Machine-learning estimates, not calculations

1. Ti-terminated Ti3SiC2(0001) (312 MAX structure)–Ni(111) interface: surrogate r2SCAN+rVV10 (remark: this method has passed no lab check, and failed one on pairs that react) work of separation 5.35 J m⁻²
2. Pa-3 CuS2(100) on I4/mmm Pt2Si(100): surrogate r2SCAN+rVV10 work of separation 1.38 J m⁻²
3. KDyS2(10-11) [R-3m] with a Ni2In3(0001) [P-3m1] overlayer: surrogate r2SCAN+rVV10 (remark: this method failed a lab check: work of separation) work of separation 0.74 J m⁻²
4. Ga2O3(010) (β-gallia structure)–K(110) interface: surrogate r2SCAN+rVV10 (remark: this method failed a lab check: a work of adhesion's change between two substrates) work of separation 1.5 J m⁻²
5. Er2O2Se(0001) [P-3m1] with a Pd2Si(0001) [P-62m] overlayer: surrogate r2SCAN+rVV10 (remark: this method failed a lab check: work of separation) work of separation 1.53 J m⁻²
6. Fd-3m NdMg2(111) on P21/c Co2Al9(101): surrogate r2SCAN+rVV10 work of separation 2.67 J m⁻²
7. Co2MnSi(111) [Fm-3m] with a TaSi2(10-11) [P6422] overlayer: surrogate r2SCAN+rVV10 work of separation 4.65 J m⁻²
8. Ibam Ba2ZnAs2(110) on R-3m CaCN2(11-20): surrogate r2SCAN+rVV10 work of separation 0.8 J m⁻²
9. Nb(110) [Im-3m] with a ScRh3(110) [Pm-3m] overlayer: surrogate r2SCAN+rVV10 work of separation 5.11 J m⁻²
10. GdScO3(001) [Pnma] with a SrF2(110) [Fm-3m] overlayer: surrogate r2SCAN+rVV10 work of separation 1.19 J m⁻²
11. Tm2O2S(0001) [P-3m1] with a ScN(100) [Fm-3m] overlayer: surrogate r2SCAN+rVV10 work of separation 1.37 J m⁻²
12. Pm-3m HoHg(110) on Pm-3m TbZn(110): surrogate r2SCAN+rVV10 work of separation 2.44 J m⁻²
13. P-421m BaS3(001) on Pm-3m Ca3SnO(100): surrogate r2SCAN+rVV10 work of separation 1.5 J m⁻²
14. NbSi2(10-10) [P6222] with a TaO2(100) [P42/mnm] overlayer: surrogate r2SCAN+rVV10 work of separation 2.04 J m⁻²
15. KZnF3(110) [Pm-3m] with a LaSeF(10-10) [P63/mmc] overlayer: surrogate r2SCAN+rVV10 work of separation 0.52 J m⁻²
16. YCuS2(001) [Pnma] with a TiTe2(0001) [P-3m1] overlayer: surrogate r2SCAN+rVV10 (remark: this method failed a lab check: work of separation) work of separation 0.36 J m⁻²
17. CuInO2(01-12) [R-3m] with a SrSn(111) [Cmcm] overlayer: surrogate r2SCAN+rVV10 (remark: this method failed a lab check: work of separation) work of separation 1.31 J m⁻²
18. AuSn(0001) [P63/mmc] with an Ir3Ge7(110) [Im-3m] overlayer: surrogate r2SCAN+rVV10 work of separation 2.08 J m⁻²
19. KO(110) [Cmce] with an YNiSb(100) [F-43m] overlayer: surrogate r2SCAN+rVV10 work of separation 0.93 J m⁻²
20. Sr2Nb2O7(010) [Cmc21] with a CaPtO3(010) [Cmcm] overlayer: surrogate r2SCAN+rVV10 work of separation 2.05 J m⁻²
21. CaGe2O5(010) [P-1] with a HoTl(111) [Pm-3m] overlayer: surrogate r2SCAN+rVV10 (remark: this method failed a lab check: work of separation) work of separation 2.27 J m⁻²
22. SrAu2O4(110) [I41/a] with a WN(0001) [P-6m2] overlayer: surrogate r2SCAN+rVV10 (remark: this method failed a lab check: work of separation) work of separation 4.73 J m⁻²
23. NiS(11-20) [R3m] with a Ti5Si3(10-11) [P63/mcm] overlayer: surrogate r2SCAN+rVV10 work of separation 3.69 J m⁻²
24. NdZn(100) [Pm-3m] with a LiPb(10-11) [R-3m] overlayer: surrogate r2SCAN+rVV10 work of separation 2.09 J m⁻²